Surrogate-model predictions for known or invented materials (not simulated directly).

According to ML-r2SCAN+rVV10, amorphous B2O3-La2O3-K2O (18 mol% La2O3 and 12 mol% K2O, balance B2O3) (remark: a learned potential made the glass) has a mass density of 3.22 g/cc.